At the ML-HSE level, NiBaO3 [P6_3/mmc] shows an ε$_{inf}$ of 5.15.

At the ML-HSE level, Bi$_{2}$SnInO$_{6}$ [P1, #1] shows an ε$_{inf}$ of 5.72.

At the ML-r²SCAN level, Ac$_{3}$La$_{3}$YGaO$_{12}$ [Cmcm, #63] shows an ε$_{inf}$ of 4.20.

According to ML-HSE06, on the structure from r2SCAN+U, Zr$_{3}$SnO$_{8}$ [Cmm2, #35] has an ε$_{inf}$ of 4.27.